Estimates, from a fitted model

# ML-estimated fundamental band gap [eV]; ML-estimated static dielectric constant; ML-estimated Debye temperature Θ_D [K]
Sb2O0.03Se2.97 1.1 87 175
Ba3S4AuCl 2.2 11.1 192
Sr8MnGa4S2O14 2.5 11.4 375
Tl0.06TePb0.94 0.32 376 166
TlO 1.4 22.5 164
KEuSnS4 1.5 10.6 192
W0.95Te0.05O3 2.8 69 395
NaGa5S8 3.4 9.5 278
MnC2S2N1.96Sb0.04 4.1 6.6 245
CsSnSb 0.57 14.8 149
RbSe2O6 3.8 8.9 229
La3InCuSe7 1.8 15.6 221
EuCdSiS4 2.6 10.1 255
Se5B2Pb2 (space group P41212) 1.7 22.5 167
Sr3TaBi2O9 2.8 62 322
Li0.97Cu0.03BiS2 0.56 63 231
Lu0.09Dy0.91VO4 3.7 11.0 416
K4SO5 4.9 6.7 313
SbH4PCl6 3.9 6.7 162
Sb2CoS4 1.1 30.8 218
Ca2TeWO6 3.2 13.7 322
monoclinic Cd0.8Cu1.2SiO3 (space group No. 9) 2.3 8.7 375
Zr0.97Al0.03O2 5.5 23.9 583
Li0.75H0.25FeSb2O7 2.6 16.4 521